Estimated by a model fitted to DFT

orthorhombic Sr2SnS4 (010)/tetragonal AlInP2 (100) [zincblende (110)] was studied in ML-predicted r2SCAN+rVV10, where its work of separation per unit area equals 0.81 J m⁻². Within ML-predicted r2SCAN+rVV10, fcc Co (111)/orthorhombic In4Se3 (010) (remark: this method failed a lab check: work of separation) is found to have a work of separation per unit area of 0.91 J m⁻². cubic HoTe (100)/cubic TiPtGe (100) was studied in ML-predicted r2SCAN+rVV10 (remark: this method failed a lab check: work of separation), where its work of separation per unit area equals 1.99 J m⁻². Within ML-predicted r2SCAN+rVV10, orthorhombic Ni2Ge (001)/rhombohedral NaNO3 (10-14) (remark: this method failed a lab check: work of separation) is found to have a work of separation per unit area of 0.83 J m⁻². tetragonal YB4 (100)/hexagonal Nb2AlC (0001) was studied in ML-predicted r2SCAN+rVV10, where its work of separation per unit area equals 3.23 J m⁻². Within ML-predicted r2SCAN+rVV10, Fm-3m Cu(111) on I41md NbP(103) is found to have a work of separation per unit area of 2.95 J m⁻². Cd (0001) in contact with Hf-terminated orthorhombic perovskite-structured SrHfO3 (101) was studied in ML-predicted r2SCAN+rVV10 (remark: this method failed a lab check: a work of adhesion's change between two substrates), where its interface separation energy equals 0.69 J m⁻². tetragonal AgAuF4 (101)/scheelite-type SrZnF4 (101) was studied in ML-predicted r2SCAN+rVV10, where its work of separation per unit area equals 0.59 J m⁻². Within ML-predicted r2SCAN+rVV10, cubic CoSi (110)/hexagonal Re (10-10) is found to have a work of separation per unit area of 4.36 J m⁻². Pa-3 PdAs2(110) on Im-3m V(110) was studied in ML-predicted r2SCAN+rVV10, where its work of separation per unit area equals 3.7 J m⁻². Within ML-predicted r2SCAN+rVV10, fluorite-type PtIn2 (111)/tetragonal CdAs2 (100) (remark: this method failed a lab check: work of separation) is found to have a work of separation per unit area of 1.26 J m⁻². Fm-3m TaN(100) on Pa-3 MgTe2(100) was studied in ML-predicted r2SCAN+rVV10 (remark: this method failed a lab check: work of separation), where its work of separation per unit area equals 0.96 J m⁻².